Properties predicted by machine learning for known or invented materials:

[ML-DFT-HSE06] Mg1 O3 Pt1 (022̄1) surface in P3̄, from the bulk band edges: ionization energy = 7.57 eV